Predictions of a model fitted to DFT for real and hypothetical materials:

With ML-GW (G0W0 from HSE06), we obtain for H2HgPSeS3 (Cm) an estimated Eg (with SOC) of 3.16 eV.
With ML-r²SCAN, we obtain for tetragonal CoPdSn4 (P4/mmm) an estimated Eg (with SOC) of 0.00 eV.
With ML-HSE, we obtain for rhombohedral TiSnGe2Se6 (R3) an estimated Eg (with SOC) of 0.94 eV.
With ML-HSE, we obtain for orthorhombic Ca2(CO3)Cl2 (Pbcn) an estimated Eg (with SOC) of 6.81 eV.
Calculations on PuTl2TiCl6 (P-1) with ML-HSE yield an estimated Eg (with SOC) of 2.12 eV.
With ML-r2SCAN+rVV10, we obtain for tetragonal RbBe2InTe2S2 (P4/nmm) an estimated Eg (with SOC) of 1.49 eV.
Calculations on monoclinic V2InPaS4 (P2/m) with ML-r2SCAN+rVV10 yield an estimated Eg (with SOC) of 0.01 eV.
With ML-r²SCAN, we obtain for Y3Co2Pd (P4/mmm) an estimated Eg (with SOC) of 0.00 eV.
Calculations on rhombohedral ZrCl2S (R3m) with ML-HSE yield an estimated Eg (with SOC) of 2.96 eV.
With ML-r2SCAN+rVV10, we obtain for rhombohedral Nb2SnRhS6 (R32) an estimated Eg (with SOC) of 0.00 eV.
With ML-r2SCAN+rVV10, we obtain for orthorhombic S2Bi (Cmcm) an estimated Eg (with SOC) of 0.44 eV.
Calculations on orthorhombic Na2Ag2HfS4 (C222) with ML-HSE yield an estimated Eg (with SOC) of 2.87 eV.
With ML-HSE, we obtain for monoclinic RaLiCo2Sn6S2 (P2/m) an estimated Eg (with SOC) of 0.02 eV.
With ML-r2SCAN+rVV10, we obtain for orthorhombic PdTe2Se4 (Cmmm) an estimated Eg (with SOC) of 0.00 eV.
Calculations on La2Pt4NiGa3 (P-4m2) with ML-r²SCAN yield an estimated Eg (with SOC) of 0.00 eV.
With ML-HSE, we obtain for trigonal Ni5O4(OH)2 (P-3m1) an estimated Eg (with SOC) of 3.97 eV.
With ML-r2SCAN+rVV10, we obtain for orthorhombic Ba2GaSb2 (Ibam) an estimated Eg (with SOC) of 0.00 eV.
Calculations on monoclinic B7AsO12 (P2_1/c) with ML-HSE yield an estimated Eg (with SOC) of 6.71 eV.
With ML-r2SCAN+rVV10, we obtain for monoclinic C4H10F4O2Mo (Cc) an estimated Eg (with SOC) of 1.42 eV.
With ML-r2SCANh, we obtain for tetragonal BaBe3Hf4O12 (P4_2/m) an estimated Eg (with SOC) of 5.68 eV.
With ML-r2SCAN+rVV10, we obtain for CsRbCa2P2 (P3m1) an estimated Eg (with SOC) of 1.70 eV.
Calculations on monoclinic BaNaNp2O8 (C2/m) with ML-r2SCAN+U yield an estimated Eg (with SOC) of 0.73 eV.
With ML-r2SCAN+rVV10, we obtain for orthorhombic Pd2Bi (Cmcm) an estimated Eg (with SOC) of 0.00 eV.
Calculations on monoclinic Ba16Sn7WO32 (P2/m) with ML-r2SCANh yield an estimated Eg (with SOC) of 1.43 eV.